Please note that all values here are machine-learned estimates of the indicated method's results, not actual calculations or measurements. Some random noise has been added.

The surrogate r2SCAN+rVV10 data give the film-substrate work of separation (including relaxation, with the impurity remaining on the surface where it is more stable) for CuPd(110) on bixbyite-type In2O3(110) with 1.4e15 atoms/cm² of chlorine where the two meet (remark: this method failed a lab check: a work of adhesion's change between two substrates) as 0.7 J m-2.
Evaluating the relaxed interfacial work of separation for VC(001) covered first with 3.9e14 atoms/cm² of aluminum and then with Sn(100) (remark: not checked against measurements) with surrogate DFT (r2SCAN) gives about 1.12 J m-2.
Here the separation energy per unit area (after relaxation, impurity kept on the side that minimizes the energy) for the W(110)/HfC(001) junction incorporating oxygen at 11.7 atoms per nm² (remark: this method has passed no lab check, and failed one on pairs that react) is given by surrogate r2SCAN+rVV10 as 0.9 J m-2.
Estimated relaxed work of adhesion for an overlayer of In(101) on MgF2(110) with 2.0e14 sulfur atoms per square centimetre at the buried interface (remark: this method failed a lab check: a work of adhesion's change between two substrates) (surrogate r2SCAN+rVV10): 0.4 J m-2.
The surrogate DFT (r2SCAN) data give the work of separation (relaxed separated slabs minus the joined interface, per unit area, with the impurity on its preferred side) for the Ir(111)/OsB2(210) junction incorporating 5.0e14 atoms/cm² of carbon (remark: not checked against measurements) as 2.42 J m-2.
The table lists the surrogate r2SCAN+rVV10 relaxed film-substrate work of separation for an overlayer of Mo(110) on YF3(010) with 6.0 fluorine atoms per square nanometre at the buried interface (remark: this method failed a lab check: a work of adhesion's change between two substrates) as 1.0 J m-2.
Surrogate DFT (r2SCAN) predicts the relaxed film-substrate work of separation for W(110) on polar orthorhombic hafnia-type ZrO2(110) with chlorine at a coverage of 0.55 ML between them (remark: not checked against measurements) to be 0.1 J m-2.
The surrogate DFT (r2SCAN) data give the relaxed work of separation (cost per unit area of detaching the film, with the impurity on the more favourable face) for Bi(0001) on La2O3(0001) with fluorine impurities at 1.2e15 cm⁻² trapped beneath the film (remark: not checked against measurements) as 1.19 J m-2.
For the relaxed work of separation for the interface between Bi(0001) and MoSi2(110) containing 4.9 chlorine atoms per square nanometre (remark: this method has passed no lab check, and failed one on pairs that react), the surrogate r2SCAN+rVV10 value is 0.7 J m-2.
The work of separation (relaxed separated slabs minus the joined interface, per unit area, with the impurity on its preferred side) obtained with surrogate r2SCAN+rVV10 for an interface holding 1.4e15 atoms/cm² of sulfur between Ag(001) and WSi2(001) (remark: this method has passed no lab check, and failed one on pairs that react) is 1.0 J m-2.
The surrogate DFT (r2SCAN) data give the relaxed work of separation (cost per unit area of detaching the film, with the impurity on the more favourable face) for the Pd(111)-on-tetragonal zirconia-type ZrO2(101) interface carrying 3/4 ML of fluorine (remark: not checked against measurements) as 1.5 J m-2.
The value we adopt for the surrogate r2SCAN+rVV10 interfacial work of separation of the Pt3Sn(111)-on-quartz-type SiO2(0001) interface carrying 6.1 chlorine atoms per square nanometre (remark: this method failed a lab check: a work of adhesion's change between two substrates) is 0.5 J m-2.
The surrogate DFT (r2SCAN) number for the relaxed work of adhesion of Zr(0001) bonded to La2O3(0001) with 6.5 fluorine atoms per square nanometre in between (remark: not checked against measurements) is 1.3 J m-2.
With the surrogate DFT (r2SCAN) functional, the film-substrate work of separation (including relaxation, with the impurity remaining on the surface where it is more stable) for W(110) bonded to ZrN(001) with an amount of hydrogen equivalent to 0.17 ML in between (remark: not checked against measurements) works out to about 2.2 J m-2.
System: Pb(001)/Pd2Si(10-11) with titanium at a dose of 3.5e14 cm^-2 between film and substrate (remark: not checked against measurements); functional: surrogate DFT (r2SCAN); work of separation (relaxed separated slabs minus the joined interface, per unit area, with the impurity on its preferred side): 1.7 J m-2.
For a system consisting of Sr(111) on W2B(101) with 2.5 atoms/nm² of aluminum between them (remark: not checked against measurements), the surrogate DFT (r2SCAN) relaxed adhesion energy (work per area to split the interface, minimized over which surface keeps the impurity) is 1.9 J m-2.
Note that the surrogate r2SCAN+rVV10 relaxed work of separation for the Tl(0001)/Al-ended AlB2(0001) interface after the addition of 1.4 atoms of oxygen per square nanometre (remark: this method has passed no lab check, and failed one on pairs that react) is 1.0 J m-2.
For reference, the surrogate r2SCAN+rVV10 separation energy per unit area (after relaxation, impurity kept on the side that minimizes the energy) for Ag(001) on V2C(110) with a sheet density of 8.2e14 chlorine atoms per cm² where the two meet (remark: this method has passed no lab check, and failed one on pairs that react) is 0.47 J m-2.
